Surrogate-model predictions

With surrogate r2SCAN+rVV10, we obtain for AgLaOS(102) covered by Mg₃NF₃(100) a work of separation of 1.13 J/m². With surrogate r2SCAN+rVV10, we obtain for P-3m1 Ta2C(0001) on P-3m1 SnSe2(0001) (remark: this method failed a lab check: work of separation) a work of separation of 3.78 J/m².